a Cu1 Hf1 O3(1-10) slab (P-1, No. 2) was studied in ML-r²SCAN, where its VBM depth below vacuum equals 6.0 eV.
a-Zr0.56Al0.44O0.71N0.71 was studied in ML-r2SCAN+rVV10 (remark: a learned potential made the glass), where its modulus of elasticity in tension equals 157 GPa.
Within ML-r²SCAN, an IrMo gate electrode on amorphous ZrO2 (remark: a learned potential made the glass) is found to have a rigid work of separation of 3.0 J/m^2.
A F(O) center in Al1 In1 O3 (P63/mmc, No. 194) was studied in ML-HSE06 (remark: further charges may be stable), where its (+/0) CTL above the VBM equals 4.0 eV.